Output of a DFT surrogate for known or invented materials:

ML-r2SCAN+rVV10 with HSE06 band edges gives Cu3Au (111) on a Na2O (110) substrate an electron barrier of 1.1 eV.
ML-r2SCAN+rVV10 predicts that the Mg2Si (111)/Ge (111) interface, fit 2 (remark: this method failed a lab check) has a work of separation of 1.2 J/m².
an ML model of a learned potential predicts that amorphous Si93Sc7 oxide has a density of 2.2 g/cm³.
an ML model of a dielectric-dependent hybrid + SOC predicts that the β-AlGaO3–β-AlInxGa1−xO3 (x = 0.5) heterointerface grown on β-Al0.25Ga1.75O3(001) (remark: this method failed a lab check) has an electron barrier from the first layer into the second of -0.8 eV.
ML-r2SCAN with HSE06 band edges gives the N_O defect in VKO2 (R-3m, no. 166) (remark: further charges may be stable) a transition level above valence band (0/-1) of 1.2 eV.
ML-r2SCAN+rVV10 with HSE06 band edges gives Rh (001) on a La2SiO5 (−101) substrate an electron barrier of 3.2 eV.
ML-r2SCAN+rVV10 gives amorphous Hf63Cr37 alloy (at.%, 2.854 g/cm3) (remark: a learned potential made the glass) a Young's modulus of 121 GPa.
ML-r2SCAN with HSE06's shift predicts that amorphous Zr68La32 oxynitride with 23% N (remark: a learned potential made the glass; this method failed a lab check) has an estimated Tauc gap of 3.5 eV.
ML-r2SCAN gives Mg4Sr3(101) (I4/mmm, no. 139) an adsorption energy of H by r2SCAN of -0.7 eV.
ML-r2SCAN predicts that the (20-1) surface of CaMg2Ti7Ag2 (C2/m) has a surface energy of 1.3 J/m².
ML-BEEF-vdW, on RPBE's structures gives FeV12Si3(001) (Pmmm, no. 47) an adsorption energy of Cl by BEEF-vdW of -2.4 eV.
ML-r2SCAN+rVV10 gives amorphous Zn47Ga30In23 oxide (remark: a learned potential made the glass) a Young's modulus of 99 GPa.
ML-r2SCAN+rVV10 predicts that TlCuZn12S14 (R3) has a hole mass of 1.8 m_e.
ML-r2SCAN+rVV10 with HSE06 band edges gives LaSb (100) deposited on MgSe (100) (remark: this method failed a lab check) an electron barrier of 0.9 eV.
ML-HSE06 gives Cd2CN2Te (P-4m2, no. 115) an energy of formation of 0.0 eV per atom.
ML-r2SCANh predicts that Mn3Dy2Si5 (P4/mnc, no. 128) has an energy of formation of -0.6 eV per atom.
ML-r2SCAN+rVV10 gives P63/mmc LiO(10-10) on P4/mbm YB4(001) (remark: this method failed a lab check) a work of separation of 5.0 J/m².
ML-r2SCAN+rVV10 gives amorphous Si47Ti27B15Ni11 oxynitride with 40% N (remark: a learned potential made the glass) a Young's modulus of 119 GPa.
ML-r2SCAN+rVV10 with HSE06 band edges predicts that the H_i defect in InAgGeTe4 (I-4, no. 82) (growth conditions most conducive to defect formation) (remark: further charges may be stable) has a formation energy with Fermi level in mid gap of 1.6 eV.
ML-r2SCAN predicts that GaN (000-1) covered by TaNi2 has an interface energy of 1.7 J/m².
ML-r2SCAN and r2SCAN+rVV10 predicts that Ag2TeSe2S (Cc, no. 9) has an electronic permittivity of 12.
ML-r2SCAN+rVV10 predicts that SnPt31S32(001) (Imm2, no. 44) has an ionization potential of 5.6 eV.
ML-r2SCAN gives Pt12Ru2CuFe3Y (P4/mmm, no. 123) a plasma frequency of 3.7 eV.
ML-PBEsol predicts that InCo3As (Pm-3m, no. 221) has a resistivity at 300 K of 24 μΩ cm.
ML-r2SCAN gives AlAgK2Sb2 (Ibam, no. 72) a bulk modulus of 27 GPa.
ML-r2SCAN and r2SCAN+rVV10 gives InPS4 (P222) a static permittivity of 7.
ML-r2SCAN+rVV10 predicts that Bi2GeSe5 (C2/c, no. 15) (temperature: 300) has a mean lattice thermal conductivity with one isotope of each element at 300 K by the Boltzmann equation in r2SCAN of 0.5 W/(m K).
ML-r2SCAN+rVV10 gives TlCs2Sb2Cl9 (P-3m1, no. 164) an energy of formation of -1.5 eV per atom.
ML-r2SCAN+rVV10 gives PtCsO2 (Cmcm, no. 63) a hole mass of 1.5 m_e.
ML-r2SCAN+rVV10 predicts that amorphous Al66B34 oxide (remark: a learned potential made the glass) has a density of 2.8 g/cm³.
ML-r2SCAN, quasi-harmonic to first order gives Pd12Ni7Co5Fe2 (Fm-3m, no. 225) a mean linear thermal expansion at 300 K by r2SCAN of 12 10⁻⁶/K.
ML-r2SCAN predicts that CsGeBi(011) (C222_1, no. 20) has a surface energy of 0.2 J/m².